Output of a DFT surrogate for real and hypothetical materials

We ran ML-r2SCAN+U+rVV10 on Al$_2$Bi$_2$SrO$_7$ in R32, #155 and found that its formation energy is -2.50 eV per atom. When Se on I's site in K6BaI8 in Fm-3m is calculated with ML-r2SCAN+rVV10 with HSE06 band edges (remark: further charges may be stable), the transition level above valence band (+1/0) is 1.16 eV.